These calculated values have been blurred a little, so none is exact.

For the V_{O}-Ga_{Zr} complex in monoclinic O2Zr (No. 14), the ΔE relative to the closest pair (lowest found, q = +1, d = 5.02 Å) expected from approximate r2SCAN is about 0.9 eV.
Here the binding energy of the complex (neutral defects, positive if bound) for the H_{i}-P_{C} complex in 4H-CSi (No. 186) is given by approximate HSE06 as 2.46 eV.
The entry for In on Ge's site next to interstitial Li in diamond-cubic Ge (Fd-3m) records the approximate r2SCAN binding energy of the complex (In_{Ge}^{-} + Li_{i}^{+} -> (In_{Ge}–Li_{i})^{0}, positive if bound) as about 0.57 eV.
For the Si_{Y}-Al_{Y} complex in cubic O3Y2, we find the approximate HSE06 charge-state transition level (+/-) under the CBM to be about 0.93 eV.
The approximate r2SCAN number for the segregation energy from bulk In0.5Ga0.5P of N replacing As or P at the interface of In0.5Ga0.5P grown on GaAs(001) (0.78×10¹⁴/cm²) is -0.03 eV.
When the Mg_{Hf}-La_{Hf} complex in ordered Hf0.5Zr0.5O2 (No. 7, alloy with ordered site occupancy) (remark: the host may rearrange around Mg_Hf(0)) is treated with approximate HSE06, the binding energy of the complex (neutral defects, positive if bound) is 1.46 eV.
For reference, the approximate HSE06 binding energy of the complex (neutral defects, positive if bound) for N on Se's site next to a vacancy of Se in zinc-blende ZnSe (F-43m) is about 1.20 eV.
If you need the E_mig along [1 0 0] for C interstitial migration in ordered ferroelectric Hf0.5Zr0.5O2 (q=-2), approximate r2SCAN gives 1.1 eV.
Density functional theory with approximate r2SCAN puts the charge-state transition level (-/2-) referenced to the VBM for Zn on Ga's site next to Zn on Ga's site in InGaZnO4 (P2/m, an ordered alloy) at 1.1 eV.
Next is a Σ27(115) grain boundary in Rh with Cl in hole 1 and O in hole 3 and Si for its tight atom, where approximate r2SCAN puts the grain boundary segregation energy per defect at about -1.46 eV.
The approximate HSE06 3D migration energy barrier Em for Ge migration by the interstitial mechanism in Sc2O3 (Ia-3, bixbyite, charge +4) is about 2.2 eV.
This section concerns Cr-doped Cu at 800 K, whose grain boundary segregation free energy in approximate r2SCAN is about 0.0 eV.
